A fitted model's guesses for known or invented materials (not first-principles results)

ML-DFT-r2SCAN run on Zn4SbSe2Br [I-42m, No. 121] finished: predicted E_gap = 1.28 eV